Machine-learning estimates, not calculations

crystal  functional  work of separation [J/m²]
I4/mmm Mn2Au(103) on Pm-3m AuZn(100)  ML-estimated r2SCAN+rVV10  2.47